A fitted model's guesses for known or invented materials

Sr4Sc3Ta2O11 (C2/m) by ML-r²SCAN => interband ε<sub>2</sub> at 3 eV 1.09
tetragonal AgBaSiGe<sub>2</sub> (I-4m2) by ML-r²SCAN => interband ε<sub>2</sub> at 3 eV 16.2
monoclinic BaNiIn intermetallic (C2/m) by ML-r²SCAN => interband ε<sub>2</sub> at 3 eV 8.8
ScPd8 (I4/mmm) by ML-r²SCAN => interband ε<sub>2</sub> at 3 eV 13.3
tetragonal Nb<sub>3</sub>GaIr<sub>2</sub> intermetallic (P4/mmm) by ML-r²SCAN => interband ε<sub>2</sub> at 3 eV 22.2
rhombohedral NiSnSm intermetallic (R-3m) by ML-r2SCAN+rVV10 => interband ε<sub>2</sub> at 3 eV 11.4
Mn15Zn3Si4Ge2 (Immm) by ML-r²SCAN => interband ε<sub>2</sub> at 3 eV 13.4
orthorhombic Ca<sub>2</sub>NiAgSb<sub>4</sub> (calcium nickel silver antimonide) (Amm2) by ML-r²SCAN => interband ε<sub>2</sub> at 3 eV 11.6
cubic WCd intermetallic (Fd-3m) by ML-r²SCAN => interband ε<sub>2</sub> at 3 eV 20.6
orthorhombic MgPtGa<sub>2</sub> intermetallic (Cmcm) by ML-r²SCAN => interband ε<sub>2</sub> at 3 eV 13.4
trigonal VNi<sub>2</sub>P<sub>2</sub> (vanadium nickel phosphide) (P-3m1) by ML-r²SCAN => interband ε<sub>2</sub> at 3 eV 13.1
monoclinic Sc<sub>3</sub>CS<sub>2</sub> (C2/m) by ML-r²SCAN => interband ε<sub>2</sub> at 3 eV 6.84
hexagonal Zr<sub>6</sub>Si<sub>2</sub>As (P-62m) by ML-r²SCAN => interband ε<sub>2</sub> at 3 eV 12.9
tetragonal TiFe<sub>5</sub>Sb<sub>2</sub> (titanium iron antimonide) (P-4m2) by ML-r²SCAN => interband ε<sub>2</sub> at 3 eV 15.7
orthorhombic PrRhP<sub>2</sub> (praseodymium rhodium phosphide) (Pnma) by ML-r²SCAN => interband ε<sub>2</sub> at 3 eV 13.7
BaSc2Te3 (P-3m1) by ML-r2SCAN+rVV10 => interband ε<sub>2</sub> at 3 eV 3.87
orthorhombic PaTe<sub>5</sub> (protactinium telluride) (Cmmm) by ML-r²SCAN => interband ε<sub>2</sub> at 3 eV 11.8
orthorhombic Rh<sub>3</sub>CuSi<sub>2</sub> (rhodium copper silicide) (Pmc2<sub>1</sub>) by ML-r²SCAN => interband ε<sub>2</sub> at 3 eV 12.7
monoclinic Mg<sub>12</sub>ZnIn<sub>3</sub>Cu<sub>2</sub> intermetallic (Pm) by ML-r²SCAN => interband ε<sub>2</sub> at 3 eV 6.48
rhombohedral Sc<sub>4</sub>Ga<sub>2</sub>AgAu intermetallic (R-3m) by ML-r²SCAN => interband ε<sub>2</sub> at 3 eV 11.5
Sr3Pd4Ga4 (I-43m) by ML-r²SCAN => interband ε<sub>2</sub> at 3 eV 7.41
Ta5Pu2Pd6 (R-3m) by ML-r²SCAN => interband ε<sub>2</sub> at 3 eV 15.2
rhombohedral Hf<sub>2</sub>Ta<sub>5</sub>Cu<sub>2</sub>Ni<sub>4</sub> intermetallic (R3m) by ML-r²SCAN => interband ε<sub>2</sub> at 3 eV 16.6
tetragonal BaCa<sub>4</sub>Ge<sub>3</sub> (barium calcium germanide) (P4/mmm) by ML-r²SCAN => interband ε<sub>2</sub> at 3 eV 12.0